Surrogate-model predictions

Compound  Symmetry  System  Method  Remark  Result
β-Si3N4  -  K interstitial next to a Mg atom occupying a Si lattice site  estimated HSE  shallow levels aren't counted  (0/-) CTL above the VBM 0.91 eV
wurtzite AlN  P63mc  Mn on Al's site next to Zr on Al's site  ML-predicted HSE  shallow levels aren't counted  (3+/2+) CTL above the VBM 0.03 eV
monoclinic HfO2  P21/c  O self-interstitial next to a Cr interstitial  ML-predicted HSE  shallow levels aren't counted  (3+/2+) CTL above the VBM 1.19 eV
zinc-blende CdTe  F-43m  interstitial Co next to interstitial Fe  estimated HSE  shallow levels aren't counted  (3+/2+) CTL above the VBM 0.08 eV